Output of a DFT surrogate for materials that may not exist (not simulated directly):

Calculations on a MoNi<sub>3</sub>/diamond(001) stack with ML-DFT-r2SCAN yield an interface energy of 3.69 J/m².
Calculations on a (110)-oriented Sr<sub>2</sub>AgSb surface [Fm-3m] with ML-r²SCAN+rVV10 yield a surface energy of 0.68 J/m2.
With ML-DFT-r2SCAN, we obtain for amorphous Si81Ta13La6 oxide (remark: a learned potential made the glass) a predicted gap with tail states of 4.27 eV.
With ML-r²SCAN+rVV10, we obtain for SrSn2Bi2As4 [P-3m1] a bulk modulus of 48.6 GPa.
With ML-DFT-r2SCAN, we obtain for a (011)-oriented HfMn<sub>5</sub>Al<sub>7</sub> surface [Imm2] a work function of 4.20 eV.
With ML-DFT-HSE06, we obtain for Sr3Pr4Lu3Si3Cl3O18 [P-1] a static dielectric constant of 15.1.
With ML-DFT-r2SCAN, we obtain for Li<sub>2</sub>ZrO<sub>3</sub> [Pbcm] a bulk modulus of 113 GPa.
With ML-DFT-PBEsol, we obtain for LaHoCu<sub>3</sub>Ge<sub>3</sub> [P6<sub>3</sub>mc] a bulk modulus of 102 GPa.